Estimated by a model fitted to DFT

CuPd (110) on Al-ended Nb2AlC (0001) by ML-predicted r2SCAN+rVV10 (remark: this method has passed no lab check, and failed one on pairs that react) → ideal work of separation 4.25 J m⁻²
cubic NiMnSb (110)/L12 VIr3 (100) by ML-predicted r2SCAN+rVV10 → ideal work of separation 4.06 J m⁻²
CsCl-type NdHg (111)/monoclinic Y2MoO6 (110) by ML-predicted r2SCAN+rVV10 (remark: this method failed a lab check: work of separation) → ideal work of separation 1.88 J m⁻²
half-Heusler LiAlGe (110)/hexagonal BaAgSb (10-10) by ML-predicted r2SCAN+rVV10 → ideal work of separation 0.78 J m⁻²
Mo (110) on Ta-ended tungsten carbide-type TaN (0001) by ML-predicted r2SCAN+rVV10 (remark: this method has passed no lab check, and failed one on pairs that react) → ideal work of separation 6.48 J m⁻²
tetragonal TiAlN2 (001) [rock salt (100)]/orthorhombic BaAg2 (011) by ML-predicted r2SCAN+rVV10 → ideal work of separation 1.08 J m⁻²
L21 Co2FeAl (110)/hexagonal SrAg5 (0001) by ML-predicted r2SCAN+rVV10 → ideal work of separation 2.53 J m⁻²
P63/mmc Hf(10-10) on P6/mmm LaZn5(11-21) by ML-predicted r2SCAN+rVV10 → ideal work of separation 3.11 J m⁻²